Machine-learned estimates follow: all values approximate what the named method would give, and none is a calculation or measurement. Some random noise has been added.

Result for substitutional Ni on the Ge site next to a single Li atom replacing Ge in Ge (Fd-3m), estimated HSE06 level, neutral-pair binding energy (positive when the pair is more stable than its separate neutral parts): 0.76 eV.
The estimated r2SCAN+rVV10 functional places the work of separation (relaxed separated slabs minus the joined interface, per unit area, with the impurity on its preferred side) for Mo(110)/Pd-ended delafossite-type PdCoO2(0001) with 4.4 Zr atoms per square nanometre between film and substrate (remark: this method has passed no lab check, and failed one on pairs that react) at about 2.9 J/m².
In this work, the neutral-pair binding energy for Ba at a site normally held by Y and the Mn interstitial on neighbouring sites in Y2O3 at the estimated HSE06 level is 4.46 eV.
Checked the estimated r2SCAN segregation energy per atom (most stable interface position minus a position inside the semiconductor) for an interface between amorphous Sc0.9Hf0.1O1.55 and Si(001) containing N at a site normally held by Si (remark: an idealized interface; a learned potential made the glass) and got about -1.8 eV.
Modelling zinc-blende AlAs with Ba on the Al sublattice sitting right next to the Co_i defect with estimated HSE06, one finds that the neutral binding energy (referenced to the two isolated neutral defects, positive if pairing is favoured) is 1.9 eV.
This section concerns a substitutional N atom at the interface between amorphous HfTiO4 and Si(001) (remark: an idealized interface; a learned potential made the glass), whose minimum segregation energy (interface minus semiconductor interior, at the most favourable site) in estimated r2SCAN is -1.58 eV.
